Throughout this document, values are a machine-learned model's estimates of what the named functional would produce, not calculations or measurements. Some random noise has been added.

The association energy (energy released on pairing, with all species neutral) obtained with ML-estimated HSE06 for an extra vanadium atom on the monolayer with an empty Mo lattice site as its nearest neighbour in 1L-MoS₂ is 7.6 eV.
Using ML-estimated r2SCAN, we find that the segregation energy (energy change on moving the dopant from inside the semiconductor to its most stable interface site) for W at an interstitial site where Mg (hcp) meets Si (110) (remark: an idealized interface) is -2.1 eV.
Question: For As on a host lattice site at the boundary between Ge (001) and a film of amorphous La₂O₃ (remark: an idealized interface; a learned potential made the glass), what is the energy of segregation (dopant at the optimal interface site minus dopant in the semiconductor) in ML-estimated r2SCAN? Answer: -0.8 eV.
ML-estimated r2SCAN | Pt (111) bonded to B-terminated ReB₂ (0001) with a sheet density of 5.9e14 S atoms per cm² in between (remark: not checked against measurements) | relaxed work of adhesion | 0.11 J m⁻²
For substitutional Mg on the Si site placed at the Sc₃In (relaxed from COD 2310365)-on-Si (110) interface (remark: an idealized interface), ML-estimated r2SCAN gives the best-site segregation energy as -2.56 eV.
The entry for a vacancy–chromium defect pair (V(O)–Cr(Hf)) in o-hafnium(IV) oxide (Pca21, orthorhombic) records the ML-estimated HSE06 complex binding energy for neutral pair from neutral constituents (energy cost of separating the pair) as 3.3 eV.
For Sr on Si's site next to interstitial W in zinc-blende SiGe (F-43m, an ordered alloy), the binding energy (positive if they attract) (between neutral defects) at the ML-estimated HSE06 level of theory is about 1.9 eV.
